Machine-learning estimates, not calculations

estimated HSE06 predicts that the Li-on-Hf substitution as a nearest neighbour of the La-on-Hf substitution in polar orthorhombic HfO2 has a binding energy (positive if they attract) (between neutral defects) of 1.41 eV.
estimated HSE06 predicts that a complex of substitutional S on the O sublattice and Sr substituting for Si in Si2N2O (Cmc21) has a binding energy at E_F = the valence band's top of 3 eV.
ML-HSE06 gives the 1NN complex of Al occupying one Zr site with the Fe_i defect in monoclinic ZrO2 (remark: shallow levels aren't counted) a transition level above valence band (-1/-2) of 5.2 eV.
ML-estimated r2SCAN predicts that the +3 state of N on interstitial sites in θ-Al2O3 has a migration barrier of 1.28 eV.
ML-HSE06 gives F at an interstitial site directly beside substitutional Sc on the Si site in α-quartz SiO2 a reaction energy gain for Sc_Si(0) + F_i(0) → Sc_Si–F_i(0) of 1.67 eV.
ML-estimated HSE06 predicts that a nearest-neighbor pair of Y replacing a Ga atom and substitutional Fe on the Zn sublattice in InGaZnO4 (P2/m) (an ordered alloy) has a pair binding energy for a Fermi level at the conduction band's bottom of 0.13 eV.
ML-HSE06 predicts that the 1NN complex of Ba on the Si sublattice with a vacancy left by a missing C atom in 3C-SiC has a defect-pair binding energy for Ba_Si(-2) + v_C(+1) → Ba_Si–v_C(-1) of 4.9 eV.
surrogate HSE06 predicts that a complex of the Zr_Ga substitutional defect and one F atom in place of a host P atom at nearest-neighbour separation in cubic GaP has a binding energy (positive if they attract) (F_P(+2) + Zr_Ga(+1) → F_P–Zr_Ga(+3)) of -0.2 eV.
surrogate HSE06 gives Bi in interstitial configuration in the +1 charge state in wurtzite GaN a migration energy of 1.53 eV.
ML-estimated HSE06 gives C at an interstitial site as a nearest neighbour of Hf on the Al sublattice in wurtzite AlN an energy gain upon Hf_Al(+1) + C_i(0) → Hf_Al–C_i(+1) of 0.78 eV.
estimated HSE06 gives C at a site normally held by O paired with a single Mo atom replacing Ga at nearest-neighbour distance in monoclinic Ga2O3 (remark: shallow levels aren't counted) a +4/+3 thermodynamic level below the CBM of 2.55 eV.
ML-HSE06 predicts that an empty Zr lattice site directly beside the Si vacancy in ZrSiO4 (I41/amd) (remark: shallow levels aren't counted) has a ε(0/-2) − E_V of 1.71 eV.